Approximate values from a learned model for materials that may not exist (not simulated directly):

## rhombohedral AgBiO<sub>2</sub> [R-3m, #166]
ML-rev-vdW-DF2 results
estimated band gap: 0.8 eV

## Ge<sub>0.21</sub>As<sub>0.23</sub>S<sub>0.56</sub> glass
ML-r2SCAN+D3 results
remark: a learned potential made the glass
formation energy: -0.2 eV/atom